# Properties predicted by machine learning for known or invented materials (not simulated directly)

Calculations on the Sn(101)–1L WSSe (Se side down) interface with ML-r2SCAN+rVV10 yield a work of separation without relaxation of 0.36 J m⁻².
With ML-r2SCAN, we obtain for Ir-doped Ru at 800 K a segregation free energy at grain boundaries (ΔF_seg) of -0.15 eV.
With ML-r2SCAN, we obtain for As2CdO6 in P-31m an effective mass of a hole (m*h) of 2.59 m₀.
Calculations on AlV on amorphous SiO2 with ML-r2SCAN (remark: a learned potential made the glass) yield an ideal work of separation with unrelaxed surfaces of 0.73 J m⁻².
Calculations on amorphous Ge42Ba35Hf15Sr8 oxide with ML-r2SCAN (remark: a learned potential made the glass) yield an ε(0) of 12.1.
With ML-r2SCAN+rVV10 with HSE06 band edges, we obtain for MgCO3(10−14) covered by AgMg(110) an electron injection barrier of 1.95 eV.
With ML-r2SCAN, we obtain for melt-quenched amorphous Fe–Co–P (43 at.% Fe, 30 at.% Co and 27 at.% P) (remark: a learned potential made the glass) a per-atom formation energy of -0.19 eV per atom.
Calculations on amorphous Al58As42 oxide with ML-r2SCAN (remark: a learned potential made the glass) yield a predicted bandgap with tail states of 3.64 eV.
With ML-r2SCAN, we obtain for Cu2GeLaN in Cmcm a free-carrier plasma frequency of 3.88 eV.
With ML-r2SCAN+rVV10, we obtain for TiS3(10-1) [P21/m] grown on Gd3NbO7(010) [Cmcm] (remark: this method failed a lab check) a work of separation (WoS) of 0.73 J m⁻².
Calculations on Na2Zr6O13 in C2/m (at 300 K) with ML-r2SCAN yield an isotope-pure lattice thermal conductivity (LTC) of 2.23 W/mK.
Calculations on the (110) face of rubidium cadmium hydride (Rb2CdH4) in Cmcm with ML-r2SCAN yield an IP of 4.55 eV.